Predictions of a model fitted to DFT (not first-principles results)

Compound & Method & Unrelaxed work of separation W$_{sep}$ [J m⁻²] \\
\hline
monolayer h-BN on Ag(110) & ML-r2SCAN+rVV10 & 0.39 \\
Cu(111)/monolayer Bi$_{2}$Se$_{3}$ contact & ML-r2SCAN+rVV10 & 1.09 \\